Estimates for ideal, clean interfaces

Q: What does ML-estimated r2SCAN+rVV10 give for the Ni3S2(01-12)/SrTiO3(110) interface (remark: this method failed a lab check: work of separation)?
A: The work of separation is 1.6 J/m².

Q: What does ML-estimated r2SCAN+rVV10 give for the YCu5(10-10)/WN(10-10) interface?
A: The work of separation is 2.73 J/m².

Task: estimate the ML-estimated r2SCAN+rVV10 result for the Cu2SnTe3(101)/BaMg2Sb2(0001) interface (remark: this method failed a lab check: work of separation).
Answer: work of separation 0.64 J/m²

Q: What does ML-estimated r2SCAN+rVV10 give for the VN(100)/AgInSe2(110) interface (remark: this method failed a lab check: work of separation)?
A: The work of separation is 0.78 J/m².

Task: estimate the ML-estimated r2SCAN+rVV10 result for the Ti3O(0001)/MgPd(100) interface.
Answer: work of separation 4.29 J/m²

Task: estimate the ML-estimated r2SCAN+rVV10 result for R-3m Y2C(0001) on R-3m Ba3V2O8(0001) (remark: this method failed a lab check: work of separation).
Answer: work of separation 0.6 J/m²

Task: estimate the ML-estimated r2SCAN+rVV10 result for the Na(100)/CuAu(001) interface.
Answer: work of separation 1.39 J/m²

Q: What does ML-estimated r2SCAN+rVV10 give for the VB2(10-11)/hexagonal Si3N4(10-10) interface (remark: this method failed a lab check: work of separation)?
A: The work of separation is 2.67 J/m².

Task: estimate the ML-estimated r2SCAN+rVV10 result for Fm-3m HgF2(110) on R3c BiAlO3(11-20).
Answer: work of separation 1.88 J/m²

Task: estimate the ML-estimated r2SCAN+rVV10 result for the Sr3BiN(110)/ZnGeN2(010) interface.
Answer: work of separation 1.36 J/m²

Q: What does ML-estimated r2SCAN+rVV10 give for the MgF2(110)/SiC(110) [F-43m] interface?
A: The work of separation is 1.33 J/m².

Task: estimate the ML-estimated r2SCAN+rVV10 result for the V3B2(201)/SiO2(100) [I-42d] interface (remark: this method failed a lab check: work of separation).
Answer: work of separation 2.61 J/m²

Q: What does ML-estimated r2SCAN+rVV10 give for the YF3(010)/SrBi2O4(100) interface?
A: The work of separation is 0.23 J/m².

Task: estimate the ML-estimated r2SCAN+rVV10 result for the ZrMo2(111)/SrAl4O7(100) interface (remark: this method failed a lab check: work of separation).
Answer: work of separation 1.88 J/m²

Task: estimate the ML-estimated r2SCAN+rVV10 result for the Pd3Te2(110)/TeO2(110) interface (remark: this method failed a lab check: work of separation).
Answer: work of separation 0.75 J/m²

Q: What does ML-estimated r2SCAN+rVV10 give for the YSe(100)/RuB2(110) interface?
A: The work of separation is 1.99 J/m².